compound, functional, n-type SBH [eV]
TiN(001) on LaScO3(010) (orthorhombic perovskite structure), ML-r²SCAN+rVV10 with HSE06 band edges, 2.09